Within ML-r²SCAN+rVV10, La3 Mo1 S6 [Pca2_1] (at T = 300 K) is found to have a lattice thermal conductivity without isotope scattering of 2.01 W/(m K).
Ca1 Mg2 Sb2 [P-3m1] (at T = 300 K) was studied in ML-r²SCAN+rVV10, where its lattice thermal conductivity without isotope scattering equals 6.1 W/(m K).
Within ML-r²SCAN, Mn1 O5 Ti2 [Cmcm] (at T = 300 K) is found to have a lattice thermal conductivity without isotope scattering of 6.6 W/(m K).
AcPO4 [P21/c] was studied in ML-r²SCAN, where its average lattice thermal conductivity κL at 300 K without isotope scattering (Boltzmann transport equation, r2SCAN) equals 2.66 W/(m K).